## Pb3Cs4Ge (space group P-43n, #218)
ML-r2SCAN+rVV10 results
remark: without LO-TO splitting
highest zone-center phonon frequency: 184 cm⁻¹

## calcium orthosilicate (space group Pc, #7)
ML-DFT (r2SCAN) results
remark: without LO-TO splitting
highest zone-center phonon frequency: 983 cm⁻¹